# Predictions of a model fitted to DFT for known or invented materials (not simulated directly)

Calculations on Ca5 O15 Ta4 (space group P321) with ML-r2SCAN yield a shear modulus of 67 GPa. With ML-r2SCAN, we obtain for Ca1 Fe4 P2 (space group R-3m) a shear modulus of 51 GPa.